Estimated by a model fitted to DFT

{"formula": "film of SrGa4 (101) on BaZnF4 (010)", "xc": "ML-predicted r2SCAN+rVV10", "remark": "this method failed a lab check: work of separation", "work of separation W_sep [J/m^2]": 0.9}
{"formula": "film of YNi2 (110) on Cr2O3 (01-12)", "xc": "ML-predicted r2SCAN+rVV10", "remark": "this method failed a lab check: work of separation", "work of separation W_sep [J/m^2]": 3.3}
{"formula": "film of TaN (11-20) (P-62m) on CoPt (100)", "xc": "ML-predicted r2SCAN+rVV10", "work of separation W_sep [J/m^2]": 2.9}
{"formula": "film of PtSn (10-10) on ScPt3 (110)", "xc": "ML-predicted r2SCAN+rVV10", "work of separation W_sep [J/m^2]": 3.3}